Estimated by a model fitted to DFT

Compound	Space group	System	Theory	Migration barrier [eV]
zinc sulfide	F4̄3m	diffusion of Zn-site Sr via Zn vacancies, zinc-blende, doubly negative	ML-r²SCAN	1.88
tin monoxide	P4/nmm	interstitial Co diffusion, tetragonal, doubly positive	ML-r²SCAN	0.65
hafnium oxide	P2₁/c	interstitial Mg diffusion, monoclinic, net charge 0	estimated r²SCAN	2.35
beryllium oxide	P6₃mc	interstitial Ti diffusion, wurtzite, triply positive	ML-predicted HSE06	1.94
aluminum arsenide	-	interstitial Mo diffusion, doubly positive	surrogate HSE06	1.41
YAG	Ia3̄d	interstitial Ga diffusion, garnet, singly positive	ML-predicted r²SCAN	0.7
magnesium oxide	-	diffusion of O-site Cl via O vacancies, singly positive	estimated HSE06	4.78
yttrium oxide	Ia3̄	diffusion of O-site Te via O vacancies, bixbyite, doubly negative	ML-r²SCAN	3.31